# Values estimated by a neural network for known or invented materials (not simulated directly)

Hf₂Ti (No. 191)
functional: ML-r2SCAN+rVV10
estimated electronic band gap: 0.00 eV

SrSe(100) covered by PbZrO₃(001)
functional: ML-r2SCAN+rVV10 with HSE06 band edges
valence band discontinuity ΔEv (positive if higher in PbZrO₃): -1.44 eV

BaNi₂(100) (No. 227)
functional: an ML model of the study of adsorption in HSE06+D4 (starting from r2SCAN's structures)
energy of adsorption of HCOO from the D4-corrected HSE06 hybrid functional: -3.31 eV

InRhTe2 (R3m)
functional: ML-HSE06+D3
E_form: -0.39 eV/atom

O₆SeTiZn₂ (No. 15)
functional: ML-r2SCAN+U
me*: 2.64 m₀

ZrSiTe contact to ML PbI₂
functional: ML-r2SCAN+rVV10 with HSE06 band edges
remark: this method failed a lab check
n-type Schottky barrier: 0.71 eV

Ge16H14O2S (P-1)
functional: ML-r2SCAN+rVV10
mh*: 1.40 m₀

N₃Sn (No. 216)
functional: ML-DFT (r2SCAN)
G: 16.9 GPa

Nb4V2Rh5 (Ibam), (121) surface
functional: ML-DFT (r2SCAN)
E_vac − EF: 4.26 eV

Ga (I41/amd), dilute Cu solute
functional: ML-DFT (r2SCAN)
heat of solution with respect to the pure elemental solute: 0.22 eV

N₈Ni₉O₁₆Sr₄Ta₆ (No. 36)
functional: ML-r2SCANh
ion-clamped dielectric constant: 5.53

film of Ag(100) on TeO₃(12-32)
functional: ML-r2SCAN+rVV10 with HSE06 band edges
remark: this method failed a lab check
n-type Schottky barrier: -0.01 eV